Estimated by a model fitted to DFT

crystal; functional; remark; W_sep [J/m2]
film of Fm-3m Pt (111) on Pm-3m AuZn (100); ML-predicted r2SCAN+rVV10; -; 3.77
film of Pm-3m AuZn (110) on P42/mnm NiF2 (110); ML-predicted r2SCAN+rVV10; this method failed a lab check: work of separation; 0.71
film of P63/mmc Ti (0001) on Pnma SrCaSi (100); ML-predicted r2SCAN+rVV10; this method failed a lab check: work of separation; 1.55
Im-3m Nb(110) on P6/mmm TaB2(10-11); ML-predicted r2SCAN+rVV10; -; 4.17
film of Fm-3m Ni (110) on Pnma IrGe (001); ML-predicted r2SCAN+rVV10; -; 3.59
P-4m2 InGaAs2(112) [zincblende (110)] on Pm-3m CsPbF3(110); ML-predicted r2SCAN+rVV10; -; 0.57
film of Fd-3m Ge (111) on I4/mmm Ca4As2O (101); ML-predicted r2SCAN+rVV10; -; 1.26
Ca(111) on Li3PO4(110) (lithiophosphate structure); ML-predicted r2SCAN+rVV10; this method failed a lab check: a work of adhesion's change between two substrates; 0.48